Formula	Theory	Remark	Result
GaAs1−xSbx (x = 0.25)/Si1−xGex (x = 0.0625) heterojunction (substrate: In0.4375Ga0.5625P(001))	ML-HSE06+SOC	this method failed a lab check	conduction band offset Ec(Si0.9375Ge0.0625) − Ec(GaAs0.75Sb0.25) -0.57 eV
AlxGa1−xAs (x = 0.875)/In0.3125Ga0.6875As0.125P0.8125Sb0.0625 heterojunction (substrate: GaAs0.375P0.625(110))	ML-HSE06+SOC	this method failed a lab check	conduction band offset Ec(In0.3125Ga0.6875As0.125P0.8125Sb0.0625) − Ec(Al0.875Ga0.125As) 0.21 eV
Sn/ZnxMg1−xSe (x = 0.9375) heterojunction (substrate: Zn0.625Mg0.375Se(001))	ML-HSE06+SOC	this method failed a lab check	conduction band offset Ec(Zn0.9375Mg0.0625Se) − Ec(Sn) 0.00 eV
InxGa1−xP (x = 0.5)/Hg0.0625Zn0.1875Cd0.75S heterojunction (substrate: ZnSe(001))	ML-HSE06+SOC	this method failed a lab check	conduction band offset Ec(Hg0.0625Zn0.1875Cd0.75S) − Ec(In0.5Ga0.5P) -0.68 eV
Si0.4375Ge0.5625/In0.5Ga0.5As on AlSb(001)	ML-HSE06+SOC	this method failed a lab check	conduction band offset Ec(In0.5Ga0.5As) − Ec(Si0.4375Ge0.5625) 0.03 eV
HgxMg1−xS (x = 0.3125)/In0.125Al0.8125Ga0.0625As heterojunction (substrate: GaAs(001))	ML-HSE06+SOC	this method failed a lab check	conduction band offset Ec(In0.125Al0.8125Ga0.0625As) − Ec(Hg0.3125Mg0.6875S) 0.67 eV
MgS1−xSex (x = 0.8125)/In0.8125Ga0.1875As0.625P0.375 heterojunction (substrate: InP(001))	ML-HSE06+SOC	this method failed a lab check	conduction band offset Ec(In0.8125Ga0.1875As0.625P0.375) − Ec(MgS0.1875Se0.8125) -1.03 eV
GaAs1−xSbx (x = 0.125)/Si1−xGex (x = 0.90625) heterojunction (substrate: AlAs(110))	ML-HSE06+SOC	this method failed a lab check	conduction band offset Ec(Si0.09375Ge0.90625) − Ec(GaAs0.875Sb0.125) -0.01 eV
InxGa1−xAs (x = 0.125)/InxAl1−xAs (x = 0.4375) heterojunction (substrate: InP(001))	ML-HSE06+SOC	this method failed a lab check	conduction band offset Ec(In0.4375Al0.5625As) − Ec(In0.125Ga0.875As) 0.48 eV
Ge/Si0.78125Ge0.125Sn0.09375 on Si(001)	ML-HSE06+SOC	this method failed a lab check	conduction band offset Ec(Si0.78125Ge0.125Sn0.09375) − Ec(Ge) -0.39 eV
Al0.875Ga0.125Sb/AlAs0.3125Sb0.6875 on GaSb(001)	ML-HSE06+SOC	this method failed a lab check	conduction band offset Ec(AlAs0.3125Sb0.6875) − Ec(Al0.875Ga0.125Sb) -0.22 eV
InxGa1−xP (x = 0.5625)/AlAs heterojunction (substrate: GaAs0.5P0.5(110))	ML-HSE06+SOC	this method failed a lab check	conduction band offset Ec(AlAs) − Ec(In0.5625Ga0.4375P) -0.20 eV
In0.125Al0.8125Ga0.0625Sb/In0.25Al0.75As0.6875Sb0.3125 heterojunction (substrate: InAs(110))	ML-HSE06+SOC	this method failed a lab check	conduction band offset Ec(In0.25Al0.75As0.6875Sb0.3125) − Ec(In0.125Al0.8125Ga0.0625Sb) -0.41 eV
Si1−xSnx (x = 0.125)/GaAs heterojunction (substrate: In0.125Ga0.875P(001))	ML-HSE06+SOC	this method failed a lab check	conduction band offset Ec(GaAs) − Ec(Si0.875Sn0.125) 0.50 eV
Zn0.375Cd0.625Se/GaP on InP(001)	ML-HSE06+SOC	this method failed a lab check	conduction band offset Ec(GaP) − Ec(Zn0.375Cd0.625Se) 0.23 eV
GaAs1−xSbx (x = 0.8125)/AlxGa1−xSb (x = 0.25) heterojunction (substrate: In0.375Al0.625As(001))	ML-HSE06+SOC	this method failed a lab check	conduction band offset Ec(Al0.25Ga0.75Sb) − Ec(GaAs0.1875Sb0.8125) 0.09 eV